formula, space group, case, theory, remark, result
SnHAsO₄, "P2₁/c, No. 14", N(O) defect, ML-r2SCAN+rVV10 with HSE06 band edges, further charges may be stable, acceptor level (1−/0) above Ev 1.10 eV
Mn-Pd-Ga compound MnPd₅Ga, "P4/mmm, No. 123", -, ML-DFT (r2SCAN), -, plasma frequency 4.93 eV
CaLa₃Fe₂Ti₂P₂N₆(103) slab, "P4mm, No. 99", -, ML-DFT (r2SCAN), -, surface energy γ 1.29 J/m2
CdS (0001) covered by RhGa, -, -, ML-DFT (r2SCAN), -, areal energy density of the interface 0.96 J/m2
ordered YbTa₁.₅Nb₁.₅O₉, "P2₁/c, No. 14", -, ML-DFT (r2SCAN), -, formation energy per atom -3.16 eV atom⁻¹
CsRbGa₂TaO₅(AsO₄), "P2₁, No. 4", -, ML-DFT (r2SCAN), -, ε∞ (r2SCAN) 2.95
SrSb₂O₆(101̄0) slab, "P3̄1m, No. 162", from the bulk band edges, ML-DFT (r2SCAN), -, IP 7.34 eV
amorphous Ti78Nb13La9 oxide, -, -, ML-r2SCAN+rVV10, a learned potential made the glass, energy of formation -3.30 eV atom⁻¹
Ra2BiSbO6, R-3, Bi on Ra's site, ML-r2SCAN with HSE06 band edges, further charges may be stable, donor level (0/1+) above Ev 2.04 eV
film of RuO₂ (101) on As₂Te₃ (100), -, -, ML-r2SCAN+rVV10, this method failed a lab check, separation work 0.49 J/m2
MgHf5Zn6, P1, -, ML-DFT (r2SCAN), -, plasma frequency 2.58 eV
amorphous HfO₂–Hf₃Y interface, -, -, ML-DFT (r2SCAN), a learned potential made the glass, unrelaxed Wad 3.64 J/m2
Ni₂SnPtW₂O₁₀, "P1̄, No. 2", -, ML-r2SCAN+U and HSE06, -, ion-clamped dielectric constant 5.35
CuAl₂SbO₆(101̄1) slab, "R3, No. 146", -, ML-r2SCAN+rVV10, -, IP 5.16 eV
BaHfSiO5, C2/c, "(101) surface, from the bulk band edges", ML-DFT (r2SCAN), -, IP 6.33 eV
FrKH2I4, I422, -, ML-r2SCAN+rVV10, -, effective hole mass 1.51 m_0